The numbers that follow are not calculations or measurements: all are machine-learned estimates of what the specified method would give. Some random noise has been added.

With the surrogate HSE06 functional, the pair binding energy for a single Ni atom replacing Ge directly beside Nb substituting for Ge in SiGe, ordered as zinc blende (the real alloy is random) (remark: all defects neutral) works out to 1.6 eV.
Checked the surrogate HSE06 binding energy (cost of moving the two defects far apart, all species neutral) for a single Sn atom replacing Ge immediately neighbouring interstitial W in Ge and got 0.1 eV.
Density functional theory with surrogate HSE06 puts the complex binding energy (sum of the two neutral formation energies minus that of the neutral pair) for an extra Au atom between lattice sites and one Ta atom in an interstitial position in adjacent positions in the α-Al2O3 lattice at about 3.4 eV.
If surrogate HSE06 is used for an extra Cl atom between lattice sites attached to a complex of one vacancy and three In on adjoining lattice sites in silicon, the resulting trap binding energy (last interstitial only, all species neutral, positive if trapped) is 3.9 eV.
For Cu(001) in contact with V-ended V2AlC(0001) (211 MAX structure) across an interface containing C at an areal density of 5.0 nm^-2 (remark: not checked against measurements), we find the surrogate r2SCAN relaxed work of separation (cost per unit area of detaching the film, with the impurity on the more favourable face) to be 3.8 J/m2.
